ML-DD-r2SCANH with spin-orbit coupling gives the gadolinium niobium oxide Gd<sub>7</sub>Nb<sub>3</sub>O<sub>18</sub> [P1, triclinic] an estimated band-gap energy of 5.41 eV. ML-HSE06+SOC predicts that InSb<sub>0.0625</sub>P<sub>0.9375</sub>/Ga<sub>0.625</sub>Al<sub>0.375</sub>As, (110) orientation, at the in-plane lattice constant of GaAs (remark: this method failed a lab check) has a band offset CBM(Al<sub>0.375</sub>Ga<sub>0.625</sub>As) − CBM(InP<sub>0.9375</sub>Sb<sub>0.0625</sub>) of 0.53 eV.